Estimated by a model fitted to DFT

Substitutional Y on the Al site paired with a Ni interstitial defect in aluminum nitride (AlN) was studied in ML-DFT-HSE06, where its binding energy (positive if they attract) (Y_Al(0) + Ni_i(+2) → Y_Al–Ni_i(+2)) equals 0.33 eV.
Substitutional C on the As site paired with substitutional W on the Ga site in gallium arsenide (GaAs) was studied in estimated DFT-HSE06, where its binding energy (positive if they attract) (C_As(-1) + W_Ga(+2) → C_As–W_Ga(+1)) equals 0.67 eV.
Within ML-estimated DFT-HSE06, substitutional Ge on the Mg site paired with substitutional Ni on the Mg site in magnesium oxide (MgO) (remark: shallow levels aren't counted) is found to have a transition level above valence band (+3/+2) of 0.47 eV.
Within ML-estimated DFT-HSE06, substitutional In on the Al site paired with substitutional Sn on the Al site in α-alumina (R-3c) is found to have a binding energy (positive if they attract) (between neutral defects) of 0.08 eV.
Within surrogate DFT-HSE06, substitutional Mg on the Y site paired with an O vacancy in cubic yttrium oxide is found to have a binding energy (positive if they attract) (Mg_Y(-1) + v_O(+1) → Mg_Y–v_O(0)) of 0.66 eV.
V_As-mediated I_As diffusion in GaInAs2 (P-4m2) (ordered zinc-blende, +1 charge state) was studied in surrogate DFT-r2SCAN, where its migration barrier equals 2.62 eV.
Within estimated DFT-HSE06, substitutional N on the C site paired with a Li interstitial defect in 4H-silicon carbide (P63mc) (remark: shallow levels aren't counted) is found to have a transition level above valence band (+2/0) of 2.28 eV.
Al on Ti's site next to interstitial F in anatase TiO2 (I41/amd) was studied in surrogate DFT-HSE06, where its binding energy (positive if they attract) (Fermi level at mid-gap) equals 0.07 eV.
Cu interstitial migration in carbon (C) (Fd-3m) (diamond-cubic, -1 charge state) was studied in surrogate DFT-r2SCAN, where its migration barrier equals 1.9 eV.
Within ML-DFT-HSE06, substitutional F on the As site paired with substitutional Ta on the Al site in aluminum arsenide (AlAs) (remark: shallow levels aren't counted) is found to have a transition level above valence band (+1/0) of 1 eV.
Within ML-DFT-HSE06, Bi at a substitutional site paired with a K interstitial defect in germanium (Ge) is found to have a binding energy (positive if they attract) (Bi_Ge(+1) + K_i(+1) + 2 e⁻ → Bi_Ge–K_i(0)) of 0.02 eV.
A Co interstitial defect paired with a Fe interstitial defect in monoclinic hafnium oxide was studied in surrogate DFT-HSE06, where its binding energy (positive if they attract) (Fermi level at mid-gap) equals 0.05 eV.
Substitutional Mn on the Zn site paired with an In vacancy in IGZO (InGaZnO4) (P2/m) (alloy in an ordered configuration) was studied in ML-DFT-HSE06, where its binding energy (positive if they attract) (Fermi level at mid-gap) equals 0.72 eV.
Within estimated DFT-HSE06, substitutional Ga on the Cd site paired with a Li interstitial defect in cadmium telluride (CdTe) is found to have a binding energy (positive if they attract) (Fermi level at the conduction band's bottom) of -0.32 eV.
Within surrogate DFT-HSE06, substitutional As on the Hf site paired with a Li interstitial defect in HZO (HfZrO4) (Pc) (alloy in an ordered configuration) (remark: shallow levels aren't counted) is found to have a transition level above valence band (+2/0) of 3.27 eV.
Substitutional Cl on the Te site paired with substitutional Sb on the Zn site in zinc telluride (ZnTe) was studied in ML-DFT-HSE06 (remark: shallow levels aren't counted), where its transition level below conduction band (+2/+1) equals 1.44 eV.
A N-on-Si antisite paired with a H interstitial defect in beta-silicon nitride (P63/m) was studied in ML-estimated DFT-HSE06, where its binding energy (positive if they attract) (between neutral defects) equals 4.38 eV.
Ga on B's site next to Ga on B's site in h-BN (P63/mmc) was studied in ML-DFT-HSE06, where its binding energy (positive if they attract) (Ga_B(-1) + Ga_B(-1) → Ga_B–Ga_B(-2)) equals 0.28 eV.
Substitutional F on the O site paired with a Li interstitial defect in rhombohedral perovskite lanthanum aluminate was studied in ML-DFT-HSE06, where its binding energy (positive if they attract) (between neutral defects) equals -0.07 eV.
Within surrogate DFT-HSE06, a vacancy of Ga next to interstitial Na in β-Ga2O3 (C2/m) (remark: shallow levels aren't counted) is found to have a transition level above valence band (-1/-2) of 1.73 eV.
Mo on Zr's site next to interstitial F in monoclinic ZrO2 (P21/c) was studied in surrogate DFT-HSE06 (remark: shallow levels aren't counted), where its transition level above valence band (+1/0) equals 2.91 eV.
Within ML-predicted DFT-HSE06, substitutional P on the Ce site paired with a H interstitial defect in ceria (CeO2) (remark: shallow levels aren't counted) is found to have a transition level above valence band (0/-2) of 3.22 eV.
Within ML-estimated DFT-HSE06, Br interstitial migration in zirconium silicate (ZrSiO4) (I41/amd) (zircon-type, +1 charge state) is found to have a migration barrier of 0.28 eV.
Within ML-estimated DFT-HSE06, Ag on Ge's site next to interstitial H in zinc-blende SiGe (F-43m) (an ordered alloy) (remark: shallow levels aren't counted) is found to have a transition level above valence band (-1/-2) of 0.92 eV.
Within surrogate DFT-HSE06, Bi at a substitutional site paired with a Mn interstitial defect in silicon (Si) is found to have a binding energy (positive if they attract) (Fermi level at mid-gap) of -0.16 eV.
Substitutional Fe on the Ga site paired with substitutional Si on the Ga site in gallium phosphide (GaP) was studied in estimated DFT-HSE06, where its binding energy (positive if they attract) (Fermi level at mid-gap) equals 0.43 eV.
Substitutional Hf on the Sc site paired with substitutional Mn on the Sc site in cubic scandium oxide was studied in surrogate DFT-HSE06 (remark: shallow levels aren't counted), where its transition level above valence band (+2/+1) equals 1.56 eV.
Substitutional Ti on the Si site paired with a Ni interstitial defect in sinoite (disilicon dinitride oxide) was studied in ML-predicted DFT-HSE06 (remark: shallow levels aren't counted), where its transition level above valence band (-1/-2) equals 5.92 eV.
Substitutional Mg on the Ga site paired with substitutional Ni on the Ga site in gallium nitride (GaN) was studied in ML-DFT-HSE06 (remark: shallow levels aren't counted), where its transition level above valence band (-1/-2) equals 1.48 eV.
Within ML-estimated DFT-HSE06, substitutional C on the P site paired with substitutional Na on the In site in indium phosphide (InP) (remark: shallow levels aren't counted) is found to have a transition level above valence band (-1/-2) of 0.61 eV.
Within surrogate DFT-r2SCAN, Ru migration by the interstitial mechanism in BAs (F-43m) (zinc-blende, charge 0) is found to have a migration barrier of 1.81 eV.
Within surrogate DFT-HSE06, substitutional C on the Si site paired with substitutional Lu on the Si site in quartz (silica) (P3221) is found to have a binding energy (positive if they attract) (between neutral defects) of 1.45 eV.